Properties predicted by machine learning for known or invented materials (not calculations)

When Al2SbAs (space group P-4m2) is calculated with ML-r2SCAN+rVV10, the bulk elastic modulus is 66 GPa. We ran ML-r²SCAN on Zr4ZnTe5Ru2Pt (space group P2) and found that its intrinsic resistivity at 300 K is 127 uOhm cm. We ran ML-r2SCAN+rVV10 with HSE06 band edges on an O-on-Se substitution in Ba2GeTe2Se2 (space group P2_1/m) (growth conditions most conducive to defect formation) (remark: further charges may be stable) and found that its defect formation energy at mid-gap is 0.90 eV. When amorphous Zr59Hf20Y17Ti4 oxide is calculated with ML-r2SCAN+rVV10 (remark: a learned potential made the glass), the E_form is -3.71 eV atom⁻¹. We ran ML-r²SCAN on Fe2Si (space group Cmcm) and found that its intrinsic resistivity at 300 K is 19.9 uOhm cm. When the chromium titanium oxide CrTi23O48 (space group P1) is calculated with ML-r²SCAN, the electron effective mass is 18.2 m₀. When scheelite-type CaSeO4 is calculated with ML-r2SCAN, quasi-harmonic to first order, the mean linear thermal expansion coefficient at 300 K from r2SCAN is 13.8 10⁻⁶/K. We ran ML-r²SCAN on amorphous Co0.56B0.27C0.17 (remark: a learned potential made the glass) and found that its E_form is 0.14 eV atom⁻¹. When amorphous aluminum silicon oxynitride (Si/(Al+Si) = 0.4, N/(N+O) = 0.24) is calculated with ML-r2SCAN+rVV10 (remark: a learned potential made the glass), the mass density (ρ) is 2.92 g cm⁻³. We ran ML-r²SCAN on BaCaZn2Ag3Ge4 (space group P2/m) and found that its bulk elastic modulus is 66 GPa. When the zinc gallium selenide Zn3Ga2Se6 (space group R3) (T/K = 300) is calculated with ML-r²SCAN, the phonon thermal conductivity of the isotopically pure crystal is 6.3 W m⁻¹ K⁻¹. We ran ML-r²SCAN on the Nb3Ge/GaN(000-1) interface and found that its interfacial energy per unit area (γ_int) is 0.66 J/m². When GeCS (space group R3m) is calculated with ML-HSE06, the electronic contribution to the dielectric constant is 6.65. We ran ML-r2SCAN+rVV10 on Tl3Sb2Br9 (space group Cm) and found that its electron effective mass is 0.54 m₀. When intermetallic Zr2W3Re (space group Imm2) is calculated with ML-r²SCAN, the intrinsic resistivity at 300 K is 17.6 uOhm cm. We ran ML-HSE06+SOC on an InxGa1−xP (x = 0.5)/In0.9375Ga0.0625As0.4375P0.5625 heterostructure, pseudomorphic on GaAs(110) (remark: this method failed a lab check) and found that its ΔE_c (second layer relative to the first layer) is -0.45 eV.